Crystal & Space group & Method & Heat of formation [eV/atom] \\
\hline
NaLa₂PtO₆ & Pmm2 & ML-DFT (r2SCAN) & -2.4 \\